formula; symmetry; theory; remark; result
BeZr3B5; P-1, no. 2; ML-r2SCAN meta-GGA; -; electron-phonon resistivity at 300 K 10.2 μΩ cm
hexagonal CdS(10-10)/cubic Rb2S(110), lattice match 3; -; ML-r2SCAN+rVV10 with HSE06 band edges; -; valence band discontinuity ΔEv (positive if higher in the film) -0.53 eV
LaScO3–BaxPb1−xHfO3 (x = 0.5) heterointerface (substrate: Sr0.5Ca0.5HfO3(001)); -; an ML model of a dielectric-dependent hybrid+SOC; this method failed a lab check; valence band discontinuity ΔEv (positive if higher in the first layer) -0.46 eV
Sn16Be15IrB32; P-4, no. 81; ML-r2SCAN meta-GGA; -; G 102 GPa
PbTi2Si2O25As6; R-3, no. 148; ML-r2SCAN+U+rVV10; -; G 40.0 GPa
tetragonal NbPd3(001) deposited on cubic LaTe(100); -; ML-r2SCAN+rVV10; this method failed a lab check; interface separation energy 2.28 J/m^2
ZnS(001) covered by CoAl; -; ML-r2SCAN meta-GGA; -; interfacial energy γ 1.11 J/m^2
amorphous Ta8N92 (at.%); -; ML-r2SCAN meta-GGA; a learned potential made the glass; density 4.51 g/cm3